Estimates, from a fitted model

# ML-estimated volume per atom [Å³/atom]; ML-estimated melting point [K]
KFeH4Cl3O2 = 15.2, 581
Rb2MnSeO4F3 = 16.8, 841
Ca0.1Ba1.9O = 41, 1195
NaAl0.34In0.66Se2 = 26, 1026
Sm2(SiO3)3 = 13.0, 1669
CoPH6C2SO4 = 10.2, 596
RbGaSe2 = 30, 1065
P2W3C15O15 = 17.3, 850
SrZnAsF = 19.3, 1538
TbFeSi2 = 16.4, 1680
TlH4Ag4SO6F3 = 12.9, 588
KVH2O2F4 = 12.7, 536
Sr2Co(TiO3)3 = 11.6, 1819
Y1.72Sc0.28O = 19.4, 1968
Ni3AgP2.85As0.15H2O12 = 10.4, 1204
RbLa2CsS4 = 31, 1727
In1.99Sn0.01O3 = 12.8, 2112
CsZnPS3 = 27, 941
CaVHPbO5 = 13.7, 1163
FeSn2H12S6F6 = 14.3, 470
LaTl2F (Cmcm) = 25, 1100
NaYbNiTeO6 = 11.7, 1679
LiH6Hg4PO4 = 13.5, 553
Rb3Dy0.9Tb0.1B2O6 (P21/c) = 16.2, 1444
NdAlZn = 22, 1299
SrH4TeO5 = 12.0, 852
CeNi5Ge = 14.0, 1464
SrAs2S3O14 = 13.4, 799
InH5VNO5 = 9.8, 750
In2Mo3O12 = 17.7, 1192
PCoPbO4F = 12.7, 1319
KAuSi9N3F5 (P2_1/c) = 16.8, 994